Values estimated by a neural network for real and hypothetical materials

Task: estimate the ML-r²SCAN+rVV10 with HSE06 band edges result for R-3 Te4O9(0001) on F-43m DyNiSb(100) (remark: 4f levels left out).
Answer: conduction band offset E$_{c}$(Te$_{4}$O$_{9}$) − E$_{c}$(DyNiSb) 0.17 eV